Estimated by a model fitted to DFT

According to ML-r²SCAN+rVV10, a hexagonal ZrB2(11-20)/hexagonal Nb3S4(11-20) junction has a work of separation of 2.05 J/m².
According to ML-r²SCAN+rVV10, the AlF3(10−10)/Zn(0001) interface (remark: this method failed a lab check: a work of adhesion's change between two substrates) has a work of separation of 0.2 J/m².
At the ML-r²SCAN+rVV10 level, Im-3m Cs(111) on Pnma SrCaSi(100) (remark: this method failed a lab check: work of separation) shows a work of separation of 0.39 J/m².
At the ML-r²SCAN+rVV10 level, a tetragonal MoO2(101)/fcc Cu(100) junction shows a work of separation of 1.88 J/m².
According to ML-r²SCAN+rVV10, an orthorhombic SrCO3(001)/rhombohedral Ba3As2O8(0001) junction has a work of separation of 1 J/m².
According to ML-r²SCAN+rVV10, a cubic CoSi2(110)/monoclinic Pd5B2(100) junction has a work of separation of 3.34 J/m².
At the ML-r²SCAN+rVV10 level, a trigonal Ti3O(0001)/fcc Cu(110) junction shows a work of separation of 4.1 J/m².
According to ML-r²SCAN+rVV10, the LaGaO3(100)/Cu3Au(111) interface (remark: this method failed a lab check: a work of adhesion's change between two substrates) has a work of separation of 1.13 J/m².
According to ML-r²SCAN+rVV10, a tetragonal Hf3Si2(100)/layered antiperovskite Na4OI2(001) junction (remark: this method failed a lab check: work of separation) has a work of separation of 0.51 J/m².
At the ML-r²SCAN+rVV10 level, a cubic TaN(100)/orthorhombic PtO2(010) junction (remark: this method failed a lab check: work of separation) shows a work of separation of 4.29 J/m².
At the ML-r²SCAN+rVV10 level, R-3m MgAl2Se4(0001) on P21/c La2SiO5(100) shows a work of separation of 0.33 J/m².
According to ML-r²SCAN+rVV10, a monoclinic Nb6C5(110)/tetragonal TlInSe2(100) junction (remark: this method failed a lab check: work of separation) has a work of separation of 1.93 J/m².
According to ML-r²SCAN+rVV10, the AlN(10−10)/Mg(0001) interface (remark: this method failed its lab check) has a work of separation of 1.55 J/m².
According to ML-r²SCAN+rVV10, a rhombohedral RbLaS2(10-11)/cubic SnTe(111) junction has a work of separation of 0.59 J/m².
According to ML-r²SCAN+rVV10, P-62m TaN(10-10) on Fm-3m PtIn2(111) has a work of separation of 2.36 J/m².
At the ML-r²SCAN+rVV10 level, a L12 CuAu3(100)/cubic BeSe(110) junction (remark: this method failed a lab check: work of separation) shows a work of separation of 1.05 J/m².
According to ML-r²SCAN+rVV10, a L10 NbIr(110)/orthorhombic Ru2Si(100) junction has a work of separation of 5.81 J/m².
At the ML-r²SCAN+rVV10 level, a hexagonal Ti(0001)/Heusler Co2MnGe(100) junction shows a work of separation of 5.45 J/m².
According to ML-r²SCAN+rVV10, a hexagonal Co(0001)/trigonal CaMg2As2(10-11) junction (remark: this method failed a lab check: work of separation) has a work of separation of 1.25 J/m².
At the ML-r²SCAN+rVV10 level, a fcc Au(110)/trigonal CaCd2Sb2(10-11) junction (remark: this method failed a lab check: work of separation) shows a work of separation of 1.41 J/m².
According to ML-r²SCAN+rVV10, a monoclinic Co2Al9(101)/hexagonal GaN(0001)A junction (remark: this method failed a lab check: work of separation) has a work of separation of 3.46 J/m².
At the ML-r²SCAN+rVV10 level, an orthorhombic LaYO3(001)/cubic SrZrO3(110) junction shows a work of separation of 2.74 J/m².
At the ML-r²SCAN+rVV10 level, a cubic InSb(100)/trirutile ZnSb2O6(100) junction shows a work of separation of 0.85 J/m².
According to ML-r²SCAN+rVV10, the Ti-terminated PbTiO3(100)/Al3Sc(111) interface (remark: this method failed a lab check: a work of adhesion's change between two substrates) has a work of separation of 1.51 J/m².
At the ML-r²SCAN+rVV10 level, the BiOCl(001)/NiAl(110) interface (remark: this method failed a lab check: a work of adhesion's change between two substrates) shows a work of separation of 0.28 J/m².
According to ML-r²SCAN+rVV10, a tetragonal MnIr(110)/orthorhombic RbO(001) junction (remark: this method failed a lab check: work of separation) has a work of separation of 0.42 J/m².
According to ML-r²SCAN+rVV10, a tetragonal NbP(001)/fcc Pt(110) junction has a work of separation of 5.14 J/m².
According to ML-r²SCAN+rVV10, a mullite-type Bi2Al4O9(001)/cubic Ge(100) junction has a work of separation of 0.81 J/m².
According to ML-r²SCAN+rVV10, a tetragonal SrGa4(112)/cubic LaMg2(100) junction has a work of separation of 1.88 J/m².
According to ML-r²SCAN+rVV10, P6/mmm TaB2(0001) on I4/mcm Fe2B(001) has a work of separation of 5.88 J/m².
At the ML-r²SCAN+rVV10 level, Pm-3m YbIn(110) on P63mc GaN(11-20) (remark: this method failed a lab check: work of separation) shows a work of separation of 1.7 J/m².
At the ML-r²SCAN+rVV10 level, Mo(110) on W-ended W2B(001) (CuAl2 structure) (remark: this method has passed no lab check, and failed one on pairs that react) shows a work of separation of 6.2 J/m².